Rough figures, taken from calculations and perturbed at random.

Method: approximate HSE06; property: metastable (0/+1) charge transition level below the CBM; structure: the Te–vacancy complex (Te_As–Va_As) in B3 AlAs (remark: Te_As–v_As can rearrange into a lower defect); value: 1.6 eV.
Q: What is the approximate PBE0 metastable (-2/-1) charge transition level above the VBM for the Ga–N complex (Ga_Hf–N_O) in ordered Hf₀.₅Zr₀.₅O₂ (Pc, #7, ordered mixed crystal)? A: about 3.02 eV.
The approximate LDA (Quantum ESPRESSO, on a learned potential's structure) grain boundary segregation energy per defect for a 2-fold supercell of the molybdenum Σ3(112) grain boundary containing an open-site vacancy is about -0.4 eV.
For ZnTe/ZnS0.125Te0.875 on ZnTe(001), we find the approximate HSE06+SOC valence band discontinuity ΔE_v (positive if higher in ZnTe) to be about 0.1 eV.
Here the association energy (positive means attraction) for Ba_Hf (q = 0) + N_O (q = +2) -> (Ba_Hf–N_O) (q = +2) for the Ba–N complex (Ba_Hf–N_O) in monoclinic HfO₂ (remark: the host may rearrange around Ba_Hf(0)) is given by approximate HSE06 as 2.83 eV.
The table lists the approximate HSE06 3D migration barrier for Clᵢ migration in rock salt MgO (+1 charge state) as about 2.21 eV.
Within the approximate r2SCAN+rVV10 approximation, the work per unit area to rigidly separate the interface for a Co(101̄0) contact to ML GeSe (remark: the sheet didn't stay whole) takes the value 2.79 J/m².
If you need the association energy (positive means attraction) for N_Te (q = -1) + Va_Zn (q = 0) -> (N_Te–Va_Zn) (q = -1) for the N–vacancy complex (N_Te–Va_Zn) in ZnTe (F4̄3m, #216) (remark: N_Te–v_Zn can rearrange into a lower defect), approximate HSE06 gives 0.3 eV.
For reference, the approximate r²SCAN segregation energy relative to bulk germanium for S in place of Ge or Si at the interface of Si0.5Ge0.5 on Ge(001) (0.78×10¹⁴ per cm²) (remark: the alloy is an ordered stand-in) is about -0.16 eV.
Using approximate r²SCAN, we find that the barrier to migration in the [1 0 0] direction for Inᵢ migration in ordered ferroelectric Hf₀.₅Zr₀.₅O₂ (+1 charge state) is about 1.62 eV.
This section concerns Zr on Al's site in wurtzite AlN (P63mc), whose (0/+1) charge transition level below the CBM in approximate HSE06 is 0.53 eV.
Here the valence band discontinuity ΔE_v (positive if higher in AlP₀.₉₃₇₅Sb₀.₀₆₂₅) for AlP0.9375Sb0.0625/GaP on Al0.875Ga0.125P(110) is given by approximate HSE06+SOC as about -0.2 eV.
We report the approximate dielectric-dependent hybrid+SOC conduction band discontinuity ΔE_c (positive if higher in LaSc₀.₇₅Y₀.₂₅O₃) for PbHf0.75Ti0.25O3/LaSc0.75Y0.25O3 on PbHf0.75Ti0.25O3(001) (remark: this method failed a lab check: barrier for electrons) as about 2.1 eV.
Based on approximate r2SCAN+rVV10 with HSE06 band edges, the conduction band discontinuity ΔE_c (positive if higher in SnF₄) for I4/mmm SnF4(001) on F-43m InP(100) is estimated at about 0.2 eV.
In approximate HSE06, the site energy inside GaAs with respect to that inside Ge associated with O in an interfacial interstitial site of the GaAs/Ge(110) heterostructure (sheet concentration of 1.46×10¹⁴ atoms/cm²) is about 0.56 eV.
The association energy (positive means attraction) for neutral pair from neutral constituents for a vacancy of C next to a vacancy of Si in 3C-SiC (F-43m) (remark: v_Si can rearrange into a lower defect), according to approximate HSE06, is 4.78 eV.
